# Values estimated by a neural network for possibly hypothetical materials (not simulated directly)

At the ML-r²SCAN+rVV10 with HSE06 band edges level, hexagonal zirconium (10-11)/cubic indium arsenide (110) (remark: this method failed a lab check) shows a ΦBn of -0.37 eV.
At the ML-r²SCAN+rVV10 with HSE06 band edges level, monolayer BiOCl on Pt(111) (remark: this method failed a lab check) shows a ΦBn of 0.49 eV.